2L-ThNBr by ML-r²SCAN+rVV10 (remark: this method failed a lab check) -> work of adhesion (W<sub>ad</sub>) 0.368 J/m²
2L-Nb<sub>2</sub>CuS<sub>4</sub> by ML-r²SCAN+rVV10 (remark: this method failed a lab check) -> work of adhesion (W<sub>ad</sub>) 0.404 J/m²
bilayer CrPSe4 by ML-r²SCAN+rVV10 (remark: this method failed a lab check) -> work of adhesion (W<sub>ad</sub>) 0.266 J/m²
2L-SiAs by ML-r²SCAN+rVV10 (remark: this method failed a lab check) -> work of adhesion (W<sub>ad</sub>) 0.257 J/m²